Surrogate-model predictions

When a Cu–N defect pair (Cu_Hf–N_O) in ferroelectric orthorhombic HfO2 is calculated with ML-predicted HSE06 (remark: shallow levels aren't counted), the transition level above valence band (+1/0) is 2.06 eV.

When Cl on C's site next to interstitial N in 3C-SiC [F-43m] is calculated with estimated HSE06 (remark: shallow levels aren't counted), the transition level above valence band (+2/+1) is 1.74 eV.